{"formula": "β-Ga₂O₃(100) covered by Ba", "xc": "ML-r²SCAN with HSE06 band edges", "remark": "this method failed a lab check", "electron barrier [eV]": 0.0}
{"formula": "Ca₂La₂O₅", "sg": "Fmmm, no. 69", "case": "T = 300 K", "xc": "ML-r2SCAN meta-GGA", "isotopically pure lattice thermal conductivity [W/(m K)]": 2.9}
{"formula": "MgFe₃Co₇F₂₃", "sg": "C2/c, no. 15", "xc": "ML-r2SCAN meta-GGA", "electronic permittivity by r2SCAN": 2.7}
{"formula": "Sr₃UI₃", "sg": "Pm3̄m, no. 221", "case": "neutral I vacancy, iodine-rich environment", "xc": "ML-r²SCAN+rVV10", "defect formation energy [eV]": 3.7}